| formula | space group | case | method | remark | result |
|---|---|---|---|---|---|
| HfGe2/Ga2AsSb(001) interface | - | - | ML-r²SCAN | - | areal energy density of the interface 0.3 J/m2 |
| BaRaLi6Ho2O8 | R-3 | - | ML-r²SCAN | - | me* 1.0 m_0 |
| amorphous Al41Si34Sc18Mg7 oxynitride with 13% N | - | - | ML-HSE | a learned potential made the glass | estimated electronic gap counting tail states 4.6 eV |
| PdS2(001) (Pbca) on a CaZrO3(001) (Pnma) substrate | - | - | ML-r2SCAN+rVV10 with HSE06 band edges | - | valence band offset Ev(PdS2) − Ev(CaZrO3) 1.9 eV |
| Ca3LaInGa2Se9 | Cmc21 | - | ML-HSE | - | estimated energy band gap 2.2 eV |
| (In2O3)0.391(SnO2)0.496(Al2O3)0.068(Ga2O3)0.045 glass | - | - | ML-r2SCAN+rVV10 | a learned potential made the glass | mass density 6.5 g/cm^3 |
| KGd4H3Br8 | P2_1/m | - | ML-r²SCAN | - | formation energy -1.7 eV atom⁻¹ |
| Ba3P2S8 | Pmm2 | - | ML-r2SCAN and r2SCAN+rVV10 | - | optical dielectric constant 4.5 |
| Cu2S | Pnma | V_Cu migration, ion charge: 2, path: the easiest | ML-HSE06 on a learned potential's paths | - | migration energy barrier 0.2 eV |
| K3CaHg2F9 | P-3m1 | - | ML-r²SCAN | - | estimated energy band gap 2.6 eV |
| Hf5Ge3(10-10) (P6_3/mcm)/ZnTe(100) (F-43m) interface | - | - | ML-r2SCAN+rVV10 | this method failed a lab check | work of separation per unit area 2.1 J/m2 |
| 1L SnSe supported on Cu(111) | - | - | ML-r2SCAN+rVV10 | - | unrelaxed W_sep 1.1 J/m2 |
| V2Mo2O11(001) | Pmmn | - | ML-r²SCAN | - | ionization energy 8.5 eV |
| Al(111) on NaF(001) (rock salt structure) | - | - | ML-r2SCAN+rVV10 with HSE06 band edges | - | electron Schottky barrier 2.6 eV |
| (In2O3)0.434(SiO2)0.45(Ga2O3)0.116 glass | - | - | ML-r2SCAN+rVV10 | a learned potential made the glass | per-atom formation energy -2.2 eV atom⁻¹ |
| interface between largely disordered AlCd and Al2O3, with 4.5 interfacial O atoms per nm² | - | - | ML-r²SCAN | a learned potential made the glass | rigid work of separation 3.1 J/m2 |